Surrogate-model predictions

ML-r2SCAN+rVV10 gives Cmcm ScGe2(001) on Fm-3m La(100) a work of separation of 2.44 J/m².
ML-r2SCAN+rVV10 predicts that I4/mcm W5Si3(101) on R-3m NaTlO2(10-14) (remark: this method failed a lab check: work of separation) has a work of separation of 2.24 J/m².
ML-r2SCAN+rVV10 predicts that cubic TaC(100) on a rhombohedral BaGeF₆(112̄0) substrate (remark: this method failed a lab check: work of separation) has a work of separation of 0.69 J/m².
ML-r2SCAN+rVV10 gives monoclinic Ga₂O₃(100) on a brownmillerite Ba₂In₂O₅(100) substrate a work of separation of 1.28 J/m².
ML-r2SCAN+rVV10 predicts that Pt₃Sn(111) on a PdSi(011) (MnP type) substrate (remark: this method has passed no lab check, and failed one on pairs that react) has a work of separation of 2.97 J/m².
ML-r2SCAN+rVV10 predicts that fluorite-type PrH₂(110) on a trigonal Co₂AlSi₂(011̄1) substrate has a work of separation of 2.13 J/m².
ML-r2SCAN+rVV10 gives fcc Pt(100) on an orthorhombic W₂C(101) substrate a work of separation of 5.26 J/m².
ML-r2SCAN+rVV10 predicts that cubic ThN(100) on an orthorhombic AlGaN₂(010) [wurtzite (10-10)] substrate (remark: this method failed a lab check: work of separation) has a work of separation of 2 J/m².